{"compound": "Pm-3m MgAu (100) covered by P4_2/mnm ruthenium dioxide (110), coincidence cell 3", "method": "ML-r²SCAN+rVV10", "remark": "this method failed a lab check", "work per unit area to separate the interface into two free surfaces [J m-2]": 2.97}
{"compound": "amorphous Ge-Te-S (40 at.% Te and 18 at.% S, balance Ge)", "method": "ML-r²SCAN with HSE06's shift", "remark": "a learned potential made the glass; this method failed a lab check", "estimated Tauc gap energy ET [eV]": 0.55}
{"compound": "lead (111) contact to monolayer bismuth telluride", "method": "ML-r²SCAN+rVV10", "rigid work of separation [J m-2]": 0.43}
{"compound": "Y2MgScPd2Pt2(100)", "space_group": "F-43m", "method": "ML-r²SCAN", "surface energy per unit area [J m-2]": 1.32}
{"compound": "Ru-terminated ruthenium monosilicide (111) (caesium chloride structure) covered by silver (001)", "method": "ML-r²SCAN+rVV10", "remark": "this method failed a lab check", "reversible work per unit area to separate the interface into two free surfaces [J m-2]": 2.34}
{"compound": "Si5O(NO4)6", "space_group": "R-3c", "method": "ML-r²SCAN+rVV10", "conduction-band effective mass [mₑ]": 15.1}
{"compound": "amorphous S-As-Sb (11 at.% As and 10 at.% Sb, balance S)", "method": "an ML model of a learned potential", "ρ [g/cm³]": 2.77}
{"compound": "PbSe2 (lead diselenide)", "space_group": "I4/mcm", "system": "(001) surface plane", "method": "ML-PBEsol", "surface energy per unit area [J m-2]": 0.31}
{"compound": "I-42m Ag2BaGeS4 (110) deposited on Fd-3m lanthanum zirconate (110)", "method": "ML-r²SCAN+rVV10 with HSE06 band edges", "valence band offset of Ag2BaGeS4 with respect to La2Zr2O7 [eV]": 2.62}
{"compound": "RaSmCdPSe2", "space_group": "Cmcm", "system": "Ra interstitial", "method": "ML-HSE06", "remark": "further charges may be stable; 4f levels left out", "(0/+) thermodynamic transition level above the valence band edge [eV]": 1.68}
{"compound": "Sn-terminated strontium stannate (010) (orthorhombic perovskite structure) covered by CuAu (101)", "method": "ML-r²SCAN+rVV10", "remark": "this method failed a lab check", "reversible work per unit area to separate the interface into two free surfaces [J m-2]": 1.43}
{"compound": "Zr3N4 (zirconium(IV) nitride)", "space_group": "P6_3/m", "system": "Pt at the N position", "method": "ML-HSE06", "remark": "further charges may be stable", "(-/0) thermodynamic transition level above the valence band edge [eV]": 1.81}
{"compound": "Na2RbCuWSeS4", "space_group": "P2_1/m", "method": "ML-r²SCAN+rVV10", "estimated band-gap energy [eV]": 1.19}
{"compound": "Mg5TiZn6", "space_group": "Cmmm", "method": "ML-r²SCAN", "formation energy from the elements [eV atom⁻¹]": -0.09}
{"compound": "CsBF4 (cesium fluoroborate)", "space_group": "Pnma", "system": "Si at the B position", "method": "ML-r²SCAN with HSE06 band edges", "remark": "further charges may be stable", "(0/+) thermodynamic transition level above the valence band edge [eV]": 7.04}
{"compound": "amorphous Ge-Te-Si-S (26 at.% Te, 9 at.% Si and 9 at.% S, balance Ge)", "method": "an ML model of a learned potential", "ρ [g/cm³]": 4.68}
{"compound": "F-43m zinc selenide (100) covered by Pmc2_1 AlInN2 (100) [wurtzite (11-20)], coincidence cell 2", "method": "ML-r²SCAN+rVV10", "remark": "this method failed a lab check", "work per unit area to separate the interface into two free surfaces [J m-2]": 1.51}
{"compound": "La2Ni3Al6O15", "space_group": "Cc", "method": "ML-r²SCAN+rVV10", "formation energy from the elements [eV atom⁻¹]": -2.95}
{"compound": "amorphous C-B (28 at.% B, balance C, density 3.028 g/cm³)", "method": "ML-r²SCAN+rVV10", "remark": "a learned potential made the glass", "Young's modulus [GPa]": 613}
{"compound": "Ta15Mo5N13(0001)", "space_group": "P3", "method": "an ML model of the study of adsorption in HSE06 (starting from r²SCAN's structures)", "E_ads of CO (HSE06) [eV]": -2.05}
{"compound": "ScLu6N", "space_group": "C2/c", "system": "neutral Sc vacancy, Sc-rich", "method": "ML-PBEsol", "ΔEf [eV]": 2.15}
{"compound": "Zn15SiSe6S10(01-15)", "space_group": "R3m", "method": "ML-r²SCAN+rVV10", "valence band maximum below the vacuum level [eV]": 5.25}
{"compound": "Li36In7GaN20", "space_group": "P2_1", "method": "ML-r²SCAN", "formation energy from the elements [eV atom⁻¹]": -0.51}
{"compound": "Ca2Ti3AlRuO11", "space_group": "Cm", "method": "ML-PBEsol+U", "remark": "without LO-TO splitting", "top zone-centre optical mode [cm⁻¹]": 812}
{"compound": "Sc6Cr3Ni2B2", "space_group": "I4/mmm", "method": "ML-r²SCAN, quasi-harmonic to first order", "mean linear thermal expansion coefficient at 300 K from r2SCAN [×10⁻⁶ K⁻¹]": 10.4}
{"compound": "amorphous tin germanium zirconium indium oxide (Sn0.34Ge0.26Zr0.21In0.19O1.905)", "method": "ML-r²SCAN+rVV10", "remark": "a learned potential made the glass", "formation energy [eV atom⁻¹]": -2.14}
{"compound": "amorphous As50Sb6S44", "method": "ML-HSE06", "remark": "a learned potential made the glass", "estimated bandgap without tail states [eV]": 2.22}
{"compound": "DyCo9Ni12B9", "space_group": "Cm", "method": "ML-r²SCAN, from the Fermi surface", "mean intraband plasma frequency [eV]": 2.25}
{"compound": "KNaPtP2", "space_group": "Cmcm", "method": "ML-r²SCAN, quasi-harmonic to first order", "mean linear thermal expansion coefficient at 300 K from r2SCAN [×10⁻⁶ K⁻¹]": 23.2}
{"compound": "Cu2AlO3", "space_group": "Pmmn", "method": "ML-r²SCAN+U", "formation energy from the elements [eV atom⁻¹]": -1.73}
{"compound": "Na8CrNi3PbBr20", "space_group": "P2_1", "method": "ML-r²SCAN+U", "effective mass of a hole (m*h) [mₑ]": 7.7}
{"compound": "C2/c CaGa4O7 (110) deposited on Pm-3m strontium zirconate (100)", "method": "ML-r²SCAN+rVV10 with HSE06 band edges", "valence band offset of CaGa4O7 with respect to SrZrO3 [eV]": -0.72}